| compound | symmetry | system | method | EA [eV] |
|---|---|---|---|---|
| Sr3Zr3Bi4O15 | I4_122, tetragonal | (103)-oriented surface, from the bulk band edges | ML-HSE06 | 2.05 |
| Na3VTe4 | P-43m, cubic | (111)-oriented surface, from the bulk band edges | ML-r2SCAN+rVV10 | 3.81 |
| ordered Mg0.5Hg0.5Te | R3m, rhombohedral | (10-14)-oriented surface, from the bulk band edges | ML-r2SCAN+rVV10 | 4.77 |
| Sn2GeO4 | Pbam, orthorhombic | (111)-oriented surface, from the bulk band edges | ML-HSE06 | 3.22 |